ML-r2SCAN+rVV10 with HSE06 band edges gives cubic K₂O(110) on α-AlAsO₄(101̄2), coincidence cell 2 a valence band discontinuity ΔE_v (positive if higher in K₂O) of 4.1 eV.
an ML model of the study of a defect (r2SCAN+rVV10, against HSE06's band edges) gives the Hᵢ defect in Mg₂GeSiAs₄ in #82 (remark: further charges may be stable) a formation energy of the defect with the Fermi level at mid-gap, under growth conditions that favour it of 1.7 eV.
ML-r2SCAN predicts that PdCoGe in #129 has a K_0 of 162 GPa.
ML-r2SCAN predicts that Sr₂SiGeN₄ in #9 has a K_0 of 123 GPa.
ML-PBEsol predicts that PbAgIn in #194 has a K_0 of 57 GPa.
ML-r2SCAN+rVV10 predicts that Cd3BeSe4 in I-42m (remark: without LO-TO splitting) has a highest-frequency Γ mode without LO–TO splitting of 453 cm⁻¹.
ML-HSE06 gives the V(Cl) defect in ZrInKCl₆ in #163 (remark: further charges may be stable) an acceptor ionization energy (0/-1) of 2.8 eV.
ML-r2SCAN+rVV10 gives a neutral Pd vacancy in Rb2PdWS4 in Fddd (Pd-rich) an E_f of 1.4 eV.